Machine-learning estimates, not calculations

ML-estimated HSE06 run on monoclinic HfO2 (P21/c), interstitial Cr next to interstitial Cu (remark: shallow levels aren't counted) finished: ε(6+/5+) − E_v = 0.67 eV